Compound, Symmetry, Functional, Electronic part of the relative permittivity at the r²SCAN level
monoclinic ScGaB2O6, "C2/c, No. 15", ML-DFT (r2SCAN), 3.70